Estimates, from a fitted model

Datasheet — SrAl$_2$S$_4$
ML-estimated high-frequency dielectric constant ........ 4.29
Datasheet — LiBrO3
ML-estimated refractive index ........ 1.71
Datasheet — CsInTe$_{2.25}$S$_{0.75}$O$_8$
ML-estimated energy gap ........ 4.94 eV
Datasheet — FeBrO
ML-estimated energy gap ........ 1.52 eV
Datasheet — CH$_5$P$_2$SnBr$_3$
ML-estimated electron affinity χ ........ 3.59 eV
Datasheet — SrH2O2
ML-estimated enthalpy of formation ΔH_f ........ -2.06 eV per atom
Datasheet — Na$_2$Hg$_3$Ge$_2$O$_8$
ML-estimated volume per atom ........ 15.00 Å³
Datasheet — ZnNb$_2$Co$_3$O$_9$
ML-estimated refractive index ........ 2.34
Datasheet — tetragonal LiGa$_{0.81}$In$_{0.19}$Te$_2$ (I$\bar{4}$2d, tetragonal)
ML-estimated energy gap ........ 1.71 eV
Datasheet — Cu$_8$SnS$_6$
ML-estimated enthalpy of formation ΔH_f ........ -0.34 eV per atom
Datasheet — GePPd
ML-estimated energy gap ........ 1.02 eV
Datasheet — Cs4(AsSe5)3
ML-estimated energy gap ........ 2.01 eV
Datasheet — TbZrHfTi
ML-estimated bulk modulus K ........ 60 GPa
Datasheet — Mg$_3$Sn$_5$IN$_7$
ML-estimated melting temperature ........ 1299 K
Datasheet — CuInSe$_{0.2}$S$_{1.8}$
ML-estimated energy gap ........ 1.29 eV
Datasheet — Cs$_6$SrO$_4$
ML-estimated room-temperature thermal conductivity ........ 1.98 W/(m K)